Crystal, Symmetry, System, Theory, Remark, Result
rhombohedral In₆Bi, No. 148, -, ML-DFT (r2SCAN), -, density 7.65 g/cm³
tetragonal ScMoAl₆, No. 123, -, ML-DFT (r2SCAN), -, Debye temperature 636 K
hexagonal BaGe₄O₉, No. 188, "v(Ge), at the chemical potential limit most favorable to the defect", ML-r2SCAN with HSE06 band edges, further charges may be stable, formation energy with Fermi level at valence band top (charge -1) 7.91 eV
orthorhombic Ca₂MgPAs, No. 36, -, ML-r2SCAN+rVV10, -, Debye temperature of the mean phonon frequency 374 K
monoclinic Ca₃NiAl₃, No. 12, -, ML-DFT (r2SCAN), -, absorption of a small sphere in water (700 to 1350 nm) 5.87 μm²/μm³
Ac2NiAs, Amm2, -, ML-DFT (r2SCAN), -, elastic constant (C13) 41 GPa
cubic Hf₄MnRu₃Au₈, No. 200, -, ML-DFT (r2SCAN), -, states at the Fermi level 0.370 per eV per atom
orthorhombic AcAlSe₃, No. 40, -, ML-r2SCAN+rVV10 and r2SCAN, -, strongest infrared line 312 cm-1
orthorhombic CsIn₂Ga₃Se₈, No. 61, -, ML-r2SCAN+rVV10 shifted to the HSE06 gap, -, refractive index at 589 nm (along c) 2.68
V5Pt4Ga, P4/mmm, -, ML-DFT (r2SCAN), -, longitudinal sound speed 5.24 km/s
O4OsBeSi2, I4/mcm, -, ML-DFT-PBEsol, -, Young's modulus 226 GPa
NiAl(110)/MgGa₂O₄(001) stack, -, -, ML-r2SCAN+rVV10, -, spacing 2.21 Å